# Neural-network predictions for possibly hypothetical materials (not first-principles results)

Calculations on K2O(111) deposited on GaAs(110), coincidence cell 2 with ML-r2SCAN+rVV10 (remark: this method failed a lab check) yield a work of separation of 0.32 J/m².
With an ML model of a dielectric-dependent hybrid+SOC, we obtain for β-Al0.25In0.5Ga1.25O3/β-AlIn0.25Ga0.75O3 on β-Al0.5Ga1.5O3(010) (remark: this method failed a lab check) a conduction band discontinuity ΔE_c (positive if higher in the second layer) of 0.98 eV.
With ML-r2SCAN, we obtain for an amorphous SiO2/HfO2 stack with an oxide layer whose cations are 50% barium and 50% phosphorus (remark: a learned potential made the glass; this method failed a lab check; the HfO2 is largely crystalline) a gate threshold voltage shift of -0.846 V.
With ML-RPBE, we obtain for a Ba2 Sb3 Sn1(001) slab (Pm) a DFT-RPBE adsorption energy E_ads of S of -0.82 eV.
Calculations on the (0001) surface of Hf20Cd3Rh2N15 (P63/mmc) with ML-r2SCAN yield a surface energy of 1.38 J/m².
Calculations on an Al2 O16 Si6 Zn1(01-1) slab (P1) with ML-r2SCAN yield a surface energy of 1.25 J/m².
With ML-HSE06+SOC, we obtain for In0.25Ga0.75N/Al0.9375Ga0.0625N on In0.125Ga0.875N(0001) (remark: this method failed a lab check) a conduction band discontinuity ΔE_c (positive if higher in the second layer) of 1.72 eV.
Calculations on NaCl(100) deposited on RbErS2(10-11) with ML-r2SCAN+rVV10 (remark: this method failed a lab check) yield a work of separation of 0.22 J/m².
Calculations on Ag2 Cd1 S1 Si1 Te3 (Cm) with ML-r2SCAN and r2SCAN+rVV10 yield a high-frequency dielectric constant ε_∞ of 8.4.
Calculations on a dilute Al impurity in palladium with ML-r2SCAN yield a ΔH_sol (elemental solute reference) of -2.68 eV.
With an ML model of a dielectric-dependent hybrid+SOC, we obtain for β-AlIn0.5Ga0.5O3/β-In0.5Ga1.5O3 on β-Ga2O3(010) (remark: this method failed a lab check) a conduction band discontinuity ΔE_c (positive if higher in the second layer) of -0.54 eV.
Calculations on Rh1 Ti2 V3 (P63/mmc) with ML-r2SCAN yield a bulk modulus B of 187 GPa.
Calculations on the Li3PO4(010) (lithiophosphate structure)/Ru(0001) interface with ML-r2SCAN+rVV10 with HSE06 band edges yield an n-type barrier height of 4.16 eV.
With ML-r2SCAN+rVV10, we obtain for Y3MgBi5 (P63/mcm) (remark: without LO-TO splitting) a highest-frequency Γ mode without LO–TO splitting of 219 cm^-1.
With ML-r2SCAN, we obtain for CaIn3Ge4 (P-3m1) a formation enthalpy of -0.18 eV per atom.
Calculations on Li2PtC2 (P-3m1) with ML-HSE06 yield a static dielectric constant κ of 17.0.